Machine-learning estimates, not calculations

ML-HSE06 predicts that the Si interstitial, q = +2 in Hf0.5Zr0.5O2 in hafnia's polar orthorhombic form, with Hf and Zr in alternate (001) planes has an energy barrier for diffusion (excluding formation) of 1.77 eV.

surrogate HSE06 predicts that Co interstitial in charge state -1 in polar orthorhombic HfO2 has a kinetic barrier to long-range diffusion of 1.03 eV.